# ML estimates for possibly hypothetical materials (not calculations)

1. O<sub>8</sub>Zn<sub>2</sub>Zr<sub>3</sub> (P4<sub>3</sub>32, #212), Zr-site vacancy, at the chemical potential limit most favorable to the defect: ML-r2SCAN with HSE06 band edges (remark: further charges may be stable) defect formation energy ΔH<sub>D</sub>,q (q = +2, E<sub>F</sub> = E<sub>V</sub>) 4.3 eV
2. CuGaTe<sub>2</sub> (Cmmm, #65), Te self-interstitial, at the chemical potential limit most favorable to the defect: ML-r2SCAN with HSE06 band edges (remark: further charges may be stable) defect formation energy ΔH<sub>D</sub>,q (q = +2, E<sub>F</sub> = E<sub>V</sub>) 2.2 eV
3. trigonal F<sub>6</sub>GeK<sub>2</sub>, O substituting for F, at the chemical potential limit most favorable to the defect: ML-r2SCAN with HSE06 band edges (remark: further charges may be stable) defect formation energy ΔH<sub>D</sub>,q (q = +2, E<sub>F</sub> = E<sub>V</sub>) -0.9 eV
4. Mg<sub>3</sub>Sb<sub>2</sub>Se<sub>8</sub> (R-3m, #166), Se self-interstitial, at the chemical potential limit most favorable to the defect: ML-r2SCAN with HSE06 band edges (remark: further charges may be stable) defect formation energy ΔH<sub>D</sub>,q (q = +2, E<sub>F</sub> = E<sub>V</sub>) 0.3 eV
5. Cs3Y3NpSe8 (P3), Se vacancy, in the growth that favours it most: ML-r2SCAN+rVV10 with HSE06 band edges (remark: further charges may be stable) defect formation energy ΔH<sub>D</sub>,q (q = +2, E<sub>F</sub> = E<sub>V</sub>) -1.2 eV
6. AgAlS<sub>2</sub> (Pna2<sub>1</sub>, #33), S self-interstitial, at the chemical potential limit most favorable to the defect: ML-r2SCAN with HSE06 band edges (remark: further charges may be stable) defect formation energy ΔH<sub>D</sub>,q (q = +2, E<sub>F</sub> = E<sub>V</sub>) 0.8 eV
7. ordered Ge<sub>0.25</sub>Si<sub>0.75</sub>O<sub>2</sub> (P3<sub>2</sub>21, #154), O self-interstitial, at the chemical potential limit most favorable to the defect: ML-r2SCAN with HSE06 band edges (remark: further charges may be stable) defect formation energy ΔH<sub>D</sub>,q (q = +2, E<sub>F</sub> = E<sub>V</sub>) 2.0 eV
8. Al<sub>4</sub>GeO<sub>4</sub> (Cmc2<sub>1</sub>, #36), O-site vacancy, at the chemical potential limit most favorable to the defect: ML-r2SCAN with HSE06 band edges (remark: further charges may be stable) defect formation energy ΔH<sub>D</sub>,q (q = +2, E<sub>F</sub> = E<sub>V</sub>) -0.2 eV
9. Ge4Se3S (P-1), S vacancy, in the growth that favours it most: ML-r2SCAN+rVV10 with HSE06 band edges (remark: further charges may be stable) defect formation energy ΔH<sub>D</sub>,q (q = +2, E<sub>F</sub> = E<sub>V</sub>) 1.1 eV
10. Li7Ti16HN24 (Cc), Tb on Li's site, in the growth that favours it most: ML-r2SCAN with HSE06 band edges (remark: further charges may be stable) defect formation energy ΔH<sub>D</sub>,q (q = +2, E<sub>F</sub> = E<sub>V</sub>) -1.8 eV
11. Be<sub>4</sub>HgS<sub>5</sub> (R3m, #160), S antisite on the Hg site, at the chemical potential limit most favorable to the defect: ML-r2SCAN with HSE06 band edges (remark: further charges may be stable) defect formation energy ΔH<sub>D</sub>,q (q = +2, E<sub>F</sub> = E<sub>V</sub>) 1.1 eV
12. MnO<sub>24</sub>W<sub>7</sub> (P-1, #2), Ge substituting for Mn, at the chemical potential limit most favorable to the defect: ML-r2SCAN with HSE06 band edges (remark: further charges may be stable) defect formation energy ΔH<sub>D</sub>,q (q = +2, E<sub>F</sub> = E<sub>V</sub>) -0.5 eV
13. AsCdPSn (I2<sub>1</sub>2<sub>1</sub>2<sub>1</sub>, #24), P antisite on the As site, at the chemical potential limit most favorable to the defect: ML-r2SCAN with HSE06 band edges (remark: further charges may be stable) defect formation energy ΔH<sub>D</sub>,q (q = +2, E<sub>F</sub> = E<sub>V</sub>) 1.0 eV
14. FInO (P4/nmm, #129), In-site vacancy, at the chemical potential limit most favorable to the defect: ML-r2SCAN with HSE06 band edges (remark: further charges may be stable) defect formation energy ΔH<sub>D</sub>,q (q = +2, E<sub>F</sub> = E<sub>V</sub>) 3.2 eV
15. Mg<sub>2</sub>S<sub>4</sub>Sn (I-4, #82), Sn antisite on the Mg site, at the chemical potential limit most favorable to the defect: ML-r2SCAN+rVV10 with HSE06 band edges (remark: further charges may be stable) defect formation energy ΔH<sub>D</sub>,q (q = +2, E<sub>F</sub> = E<sub>V</sub>) -2.6 eV
16. O<sub>10</sub>S<sub>2</sub>SnSr<sub>2</sub>Zr (Cm, #8), Sn-site vacancy, at the chemical potential limit most favorable to the defect: ML-r2SCAN with HSE06 band edges (remark: further charges may be stable) defect formation energy ΔH<sub>D</sub>,q (q = +2, E<sub>F</sub> = E<sub>V</sub>) 1.2 eV